Properties predicted by machine learning for materials that may not exist (not first-principles results):

When hexagonal AlN(112̄0) covered by rhombohedral Sb(011̄5) is calculated with ML-r2SCAN+rVV10 with HSE06 band edges (remark: this method failed a lab check), the n-SBH is 3.08 eV.
When FrCsAs₂F₁₂ (#36) is calculated with ML-DFT-r2SCAN (remark: without LO-TO splitting), the highest Γ-point phonon frequency is 732 1/cm.
We ran ML-DFT-r2SCAN on NaUVO₆ (#14) and found that its modulus of rigidity is 22.3 GPa.
We ran ML-r2SCAN+rVV10 on Sr₄TeSeS₂ (#10) (calculated at 300 K) and found that its κ_lat without phonon-isotope scattering is 5.0 W/m·K.
We ran ML-r2SCAN+D3 on amorphous GeTe (atomic ratio Ge:Te = 21:79) (remark: a learned potential made the glass) and found that its formation energy is 0.08 eV atom⁻¹.
When the rhombohedral KHoS₂(101̄4)/orthorhombic BaPdS₂(010) interface, coincidence cell 2 is calculated with ML-r2SCAN+rVV10 with HSE06 band edges (remark: 4f levels left out), the valence band lineup (film measured from the substrate) is -0.54 eV.
We ran ML-r2SCAN+U on K₂Ni₃F₈ (#14) and found that its predicted E_gap is 4.90 eV.
When Y₁₄Ag₃Sb₂Se₆I₃ (#6) is calculated with ML-r2SCAN+rVV10, the formation energy per atom is -1.36 eV atom⁻¹.
We ran ML-r2SCAN+rVV10 on 1L-BiOCl on a NiSi₂(111) electrode and found that its work of adhesion W_adh for rigid separation is 0.25 J/m^2.
When Bi₂Mg₁₅S₁₂ (#148) is calculated with ML-r2SCAN+rVV10, the modulus of rigidity is 28.5 GPa.
We ran ML-r2SCAN+rVV10 on amorphous Si–Al–B–O–N (28.3 at.% Si, 11.5 at.% Al, 1.2 at.% B, 26 at.% O and 33.1 at.% N) (remark: a learned potential made the glass) and found that its modulus of elasticity in tension is 181 GPa.
When Nb3Co on amorphous HfO2 is calculated with ML-DFT-r2SCAN (remark: a learned potential made the glass; this method failed a lab check), the Φ_m,eff is 3.76 eV.
When amorphous RaGeTeSe (atomic ratio Ra:Ge:Te:Se = 10:22:12:56) is calculated with an ML model of a learned potential, the specific mass is 4.44 g cm⁻³.
We ran ML-r2SCAN+rVV10 on the ITe(0001) surface (#194) and found that its specific surface energy is 0.14 J/m^2.
We ran ML-r2SCAN with HSE06 band edges on the Ge_Al defect in InAl₂P₃ (#9) (at the defect's most favorable μ limit) (remark: further charges may be stable) and found that its E_form (E_F at midgap) is 0.19 eV.
When PdHgSCl (P21/m) is calculated with ML-DFT-HSE06, the formation energy per atom is -0.44 eV atom⁻¹.
We ran ML-DFT-r2SCAN on K₃TeO₄(OH)₂·2H₂O (#14) and found that its predicted E_gap is 3.38 eV.
When Sr2PaInO6 (P21/c) is calculated with ML-DFT-r2SCAN, the ε_∞ (r2SCAN) is 4.02.
We ran ML-DFT-r2SCAN on the Ta₄WFe(110) surface (#123) and found that its r²SCAN adsorption energy of NH₃ is -1.19 eV.
When the interface of In₀.₁₈₇₅Al₀.₇₅Ga₀.₀₆₂₅P with Al₀.₂₅Ga₀.₇₅As₀.₄₃₇₅P₀.₅₆₂₅ grown on InP(001) is calculated with ML-HSE06+SOC (remark: this method failed a lab check), the valence band lineup (first layer measured from the second layer) is -0.46 eV.
When Y2Sc3Zn6Ga4Ge10 (I4/mmm) is calculated with ML-DFT-r2SCAN, the predicted E_gap is 0.00 eV.
We ran ML-r2SCAN+rVV10 with HSE06 band edges on the half-Heusler YNiSb(100)/pyroxene-type BiGaO₃(100) interface, coincidence cell 3 and found that its valence band lineup (film measured from the substrate) is 2.61 eV.
When the Li(110)/TiO₂(101) (rutile structure) interface is calculated with ML-r2SCAN+rVV10 (remark: this method failed a lab check), the interface separation energy is 2.05 J/m^2.
When V₂Cr₂GaAg₂Pd₅ (#40) is calculated with ML-DFT-r2SCAN, the ω_p is 2.36 eV.